Surrogate-model predictions

Q: What does surrogate HSE06 give for a nearest-neighbor pair of Zr on the Al site and substitutional Nb on the Al sublattice in θ-Al2O3 (space group C2/m)?
A: The defect-pair binding energy for Nb_Al(+2) + Zr_Al(+1) → Nb_Al–Zr_Al(+3) is -0.84 eV.

Task: estimate the ML-HSE06 result for the nearest-neighbour configuration of the N-on-O substitution and a vacant O site in wurtzite BeO.
Answer: binding energy of the neutral pair 2.22 eV

Task: estimate the ML-HSE06 result for Hf on Ga's site next to interstitial K in β-Ga2O3.
Answer: binding energy, neutral complex from neutral partners -0.34 eV

Q: What does surrogate HSE06 give for C migration by the interstitial mechanism in In2O3 (space group Ia-3) (bixbyite, charge +2)?
A: The hopping barrier for long-range diffusion is 1.65 eV.

Task: estimate the ML-r2SCAN result for vacancy-mediated Ni diffusion in ZrO2 (space group P42/nmc) (tetragonal, on Zr's site, paired with a vacancy of Zr, charge -2).
Answer: hopping barrier for long-range diffusion 2.81 eV

Task: estimate the ML-estimated HSE06 result for one F atom in place of a host C atom immediately neighbouring substitutional Au on the Si site in 4H-SiC.
Answer: binding energy for Au_Si(-1) + F_C(+3) → Au_Si–F_C(+2) 3.12 eV

Q: What does ML-estimated HSE06 give for a Ge_Zn substitution next to a Sn atom occupying a Zn site in wurtzite ZnO (remark: shallow levels aren't counted)?
A: The thermodynamic +1/0 level above the valence band is 2.53 eV.

Q: What does surrogate HSE06 give for scandium on the zirconium site next to zinc on the silicon site in zircon, ZrSiO4?
A: The binding energy (positive if they attract) (Sc_Zr(-1) + Zn_Si(0) → Sc_Zr–Zn_Si(-1)) is 0.32 eV.

Task: estimate the ML-HSE06 result for the V_O-K_i complex in alpha-quartz SiO2 (space group P3221).
Answer: binding energy of the pair in charge state 0 1.57 eV

Q: What does estimated HSE06 give for carbon substituting for germanium next to a nitrogen interstitial in germanium?
A: The binding energy for C_Ge(0) + N_i(+1) → C_Ge–N_i(+1) is 0.94 eV.

Q: What does surrogate HSE06 give for a complex of Hf substituting for B and Mn occupying one B site at nearest-neighbour separation in h-BN?
A: The binding energy (positive if they attract) (Hf_B(-1) + Mn_B(-1) → Hf_B–Mn_B(-2)) is 0.52 eV.

Task: estimate the surrogate HSE06 result for the As_O-B_Si pair in HfSiO4 (space group I41/amd) (remark: shallow levels aren't counted).
Answer: -1/-2 thermodynamic level below the CBM 3.16 eV

Task: estimate the ML-predicted HSE06 result for the nearest-neighbour pair of Nb substituting for In and one O atom in place of a host P atom in zinc-blende InP.
Answer: fixed-charge binding energy (q = 0) 0.67 eV

Q: What does ML-HSE06 give for a complex of carbon on the oxygen site and substitutional iron on the tin sublattice in rutile SnO2 (remark: shallow levels aren't counted)?
A: The transition level above valence band (+2/0) is 2.74 eV.

Task: estimate the estimated HSE06 result for one Fe atom in an interstitial position next to Cu at an interstitial site in zinc-blende BAs.
Answer: binding energy (positive if they attract) (Cu_i(0) + Fe_i(0) → Cu_i–Fe_i(0)) 0.68 eV

Q: What does surrogate HSE06 give for the Ba_Si-Co_i pair in orthorhombic Si2N2O (remark: shallow levels aren't counted)?
A: The -1/-3 ionization level above the VBM is 6.3 eV.